- Sc3InN4 in Cmmm, (010) surface, from the bulk band edges: ML-HSE valence band maximum below the vacuum level 4.35 eV
- La3IrSi6O18(0001) surface in No. 143, from the bulk band edges: ML-HSE valence band maximum below the vacuum level 5.32 eV
- Cu2CdSiS4 in P21/m, (10-2) surface, from the bulk band edges: ML-r2SCAN+rVV10 valence band maximum below the vacuum level 5.12 eV
- SrLa2Se4(0001) surface in No. 166, from the bulk band edges: ML-r2SCAN+rVV10 valence band maximum below the vacuum level 6.40 eV
- sodium dichromate(100) surface in No. 2, from the bulk band edges: ML-HSE valence band maximum below the vacuum level 8.60 eV
- KTb2CuTe4(130) surface in No. 63, from the bulk band edges: ML-HSE (remark: 4f levels left out) valence band maximum below the vacuum level 4.60 eV
- C28H30O2S2(010) surface in No. 2, from the bulk band edges: ML-HSE valence band maximum below the vacuum level 5.06 eV
- C6H12CaSiO12 in C2/c, (10-1) surface, from the bulk band edges: ML-HSE valence band maximum below the vacuum level 7.53 eV
- Sr3AlSb3(001) surface in No. 62, from the bulk band edges: ML-HSE valence band maximum below the vacuum level 2.97 eV
- KLi2As(013) surface in No. 59, from the bulk band edges: ML-r²SCAN valence band maximum below the vacuum level 3.08 eV
- Ti2Cr2CuP2O12(10-1) surface in No. 1, from the bulk band edges: ML-r2SCAN+U valence band maximum below the vacuum level 5.52 eV
- Mg2V2O7 in C2/m, (010) surface, from the bulk band edges: ML-r²SCAN valence band maximum below the vacuum level 7.45 eV